At the ML-HSE level, melt-quenched amorphous silicon aluminum oxide (Al/(Si+Al) = 0.04) (remark: a learned potential made the glass) shows a predicted bandgap with tail states of 6.26 eV.